Approximate values from a learned model for real and hypothetical materials

ML-DFT (r2SCAN) run on ZrSiS (space group P4/nmm) finished: volume-normalized absorption cross section of a small nanosphere in water (400–700 nm) = 10.5 μm²/μm³
ML-r²SCAN+rVV10 run on Sr9Ag7As8Au (space group Cmc21) finished: longitudinal speed of sound = 3.93 km s⁻¹
ML-HSE06+D3, of the electrons alone, at long wavelengths run on InSeF (space group R3m) finished: refractive index anisotropy (Δn) = 0.350
ML-r²SCAN + SOC run on Ti₇Ta₄O₂₄ (space group Pmmm) finished: valence-band linear Rashba/Dresselhaus spin-splitting coefficient = 0.0000 eV Å